Surrogate-model predictions

| Compound | System | Theory | Remark | Result |
|---|---|---|---|---|
| baddeleyite-type HfO2 | F on O's site next to Na on Hf's site | ML-HSE06 | shallow levels aren't counted | ε(0/-2) above the valence band maximum 1.43 eV |
| 4H-SiC | O interstitial and Ge occupying one C site side by side | estimated HSE06 | shallow levels aren't counted | ε(+2/+1) referenced to the valence band edge 0.76 eV |